Q: What does ML-DFT (r2SCAN) give for GaSn3Te4Pt4 (Cmm2, orthorhombic)?
A: The electron-phonon resistivity at 300 K is 41.0 μΩ-cm.

Q: What does ML-DFT (r2SCAN) give for Cu7Be2MgHf2Si8 (R-3m, rhombohedral)?
A: The estimated energy gap is 0.00 eV.

Task: estimate the ML-r2SCAN+rVV10 result for ScTi4N5 (P63/mmc).
Answer: bulk modulus K 281 GPa

Task: estimate the ML model of a dielectric-dependent hybrid + SOC result for the β-In0.5Al1.5O3–β-AlGa0.5In0.5O3 heterointerface on a (−201) β-Al0.25Ga1.75O3 substrate (remark: this method failed a lab check).
Answer: valence-band offset (β-Al1.5In0.5O3 minus β-AlIn0.5Ga0.5O3) -0.28 eV